Estimates for ideal, clean interfaces

| Crystal | Method | Remark | Work of separation [J/m²] |
|---|---|---|---|
| Pm-3m MgAg(110) on Fd-3m Si(110) | surrogate r2SCAN+rVV10 | this method failed a lab check: work of separation | 2.1 |
| Pm-3m TbHg(100) on Im-3m Mo(110) | surrogate r2SCAN+rVV10 | - | 3.4 |
| CrB4(100) [Pnnm] on Mg(0001) [P6_3/mmc] | surrogate r2SCAN+rVV10 | - | 3 |
| Ca(100) [Fm-3m] on Cu2CdSnS4(001) [I-42m] | surrogate r2SCAN+rVV10 | this method failed a lab check: work of separation | 3.9 |
| R-3m B13C2(01-15) on P6/mmm TaB2(0001) | surrogate r2SCAN+rVV10 | - | 4.6 |
| Fm-3m VN(100) on I4/mcm Zr2Si(211) | surrogate r2SCAN+rVV10 | - | 3 |
| NdB3O6(10-1) [C2/c] on ZrOS(100) [P2_13] | surrogate r2SCAN+rVV10 | - | 1.4 |
| Fd-3m SrPd2(100) on Pa-3 RuS2(100) | surrogate r2SCAN+rVV10 | this method failed a lab check: work of separation | 1.9 |